amorphous Ge25Si11Sb10Se54 was studied in an ML model of a learned potential, where its density equals 4.3 g/cm³.

a film of Na(110) on PtCoO2(01−12) (delafossite structure) was studied in ML-r²SCAN+rVV10 (remark: this method failed a lab check), where its work of separation equals 1.8 J/m².